## In₀.₅Al₀.₅As₀.₄₃₇₅P₀.₅₆₂₅/AlSb₀.₂₅As₀.₇₅, pseudomorphic on Al₀.₅₆₂₅Ga₀.₄₃₇₅As₀.₂₅Sb₀.₇₅(001)
ML-HSE06 + SOC results
remark: this method failed a lab check
Ec(AlAs₀.₇₅Sb₀.₂₅) - Ec(In₀.₅Al₀.₅As₀.₄₃₇₅P₀.₅₆₂₅): 0.04 eV

## In₀.₂₅Al₀.₇₅As₀.₃₁₂₅P₀.₆₈₇₅/Al₀.₄₃₇₅In₀.₅₆₂₅P, pseudomorphic on AlAs₀.₉₃₇₅Sb₀.₀₆₂₅(001)
ML-HSE06 + SOC results
remark: this method failed a lab check
Ec(In₀.₅₆₂₅Al₀.₄₃₇₅P) - Ec(In₀.₂₅Al₀.₇₅As₀.₃₁₂₅P₀.₆₈₇₅): 0.17 eV

## Ge₀.₀₆₂₅Si₀.₉₃₇₅/Ge₀.₁₂₅Si₀.₈₇₅, pseudomorphic on Sn₀.₂₅Ge₀.₇₅(001)
ML-HSE06 + SOC results
remark: this method failed a lab check
Ec(Si₀.₈₇₅Ge₀.₁₂₅) - Ec(Si₀.₉₃₇₅Ge₀.₀₆₂₅): 0.04 eV

## AlP0.25Sb0.75/AlAs0.4375P0.3125Sb0.25 on ZnSe(001)
ML-HSE06 + SOC results
remark: this method failed a lab check
Ec(AlAs₀.₄₃₇₅P₀.₃₁₂₅Sb₀.₂₅) - Ec(AlP₀.₂₅Sb₀.₇₅): 0.04 eV

## InP₀.₂₅As₀.₇₅/Al₀.₅₆₂₅Ga₀.₄₃₇₅As₀.₄₃₇₅Sb₀.₅₆₂₅, pseudomorphic on InP(001)
ML-HSE06 + SOC results
remark: this method failed a lab check
Ec(Al₀.₅₆₂₅Ga₀.₄₃₇₅As₀.₄₃₇₅Sb₀.₅₆₂₅) - Ec(InAs₀.₇₅P₀.₂₅): 1.10 eV

## InP/In0.8125Al0.1875As on AlAs0.25Sb0.75(110)
ML-HSE06 + SOC results
remark: this method failed a lab check
Ec(In₀.₈₁₂₅Al₀.₁₈₇₅As) - Ec(InP): -0.08 eV

## InAs/AlP, pseudomorphic on Al₀.₁₂₅Ga₀.₈₇₅P(110)
ML-HSE06 + SOC results
remark: this method failed a lab check
Ec(AlP) - Ec(InAs): 0.63 eV

## In0.125Ga0.875As/Hg0.375Zn0.625S0.6875Se0.25Te0.0625 on In0.125Ga0.875As(001)
ML-HSE06 + SOC results
remark: this method failed a lab check
Ec(Hg₀.₃₇₅Zn₀.₆₂₅S₀.₆₈₇₅Se₀.₂₅Te₀.₀₆₂₅) - Ec(In₀.₁₂₅Ga₀.₈₇₅As): -0.36 eV

## In0.3125Al0.6875As0.3125P0.6875/GaAs on ZnSe0.75Te0.25(110)
ML-HSE06 + SOC results
remark: this method failed a lab check
Ec(GaAs) - Ec(In₀.₃₁₂₅Al₀.₆₈₇₅As₀.₃₁₂₅P₀.₆₈₇₅): -0.36 eV

## In₀.₅Al₀.₁₂₅Ga₀.₃₇₅Sb/Ga₀.₃₁₂₅Al₀.₆₈₇₅Sb, pseudomorphic on GaSb(001)
ML-HSE06 + SOC results
remark: this method failed a lab check
Ec(Al₀.₆₈₇₅Ga₀.₃₁₂₅Sb) - Ec(In₀.₅Al₀.₁₂₅Ga₀.₃₇₅Sb): 0.46 eV

## In₀.₇₅Al₀.₂₅As₀.₅P₀.₅/Al₀.₈₇₅Ga₀.₁₂₅As₀.₈₇₅Sb₀.₁₂₅, pseudomorphic on GaAs(001)
ML-HSE06 + SOC results
remark: this method failed a lab check
Ec(Al₀.₈₇₅Ga₀.₁₂₅As₀.₈₇₅Sb₀.₁₂₅) - Ec(In₀.₇₅Al₀.₂₅As₀.₅P₀.₅): 0.18 eV

## Ga₀.₅In₀.₅P/In₀.₆₂₅Ga₀.₃₇₅As₀.₆₂₅Sb₀.₃₇₅, pseudomorphic on InSb₀.₀₂₅P₀.₉₇₅(110)
ML-HSE06 + SOC results
remark: this method failed a lab check
Ec(In₀.₆₂₅Ga₀.₃₇₅As₀.₆₂₅Sb₀.₃₇₅) - Ec(In₀.₅Ga₀.₅P): -0.10 eV